ML-HSE06 gives Ca6AuN3Br2 [P-3m1] an estimated energy gap of 1.98 eV.
ML-HSE06 gives ordered Cs1.5Rb0.5H [R-3m] an estimated energy gap of 0.05 eV.